Surrogate-model predictions for materials that may not exist.

## La(111) on TiSi2(001) (C49 structure)
ML-r2SCAN+rVV10 results
remark: this method failed a lab check
interfacial work of separation: 2.74 J/m2

## Li2O(111) covered by Pb(001)
ML-r2SCAN+rVV10 results
remark: this method failed a lab check
interfacial work of separation: 0.33 J/m2

## Mo(110) on Ta3N5(110) (pseudobrookite structure)
ML-r2SCAN+rVV10 results
remark: this method failed a lab check
interfacial work of separation: 2.71 J/m2

## B-ended TaB2(0001) covered by Al(111)
ML-r2SCAN+rVV10 results
remark: this method failed a lab check
interfacial work of separation: 2.42 J/m2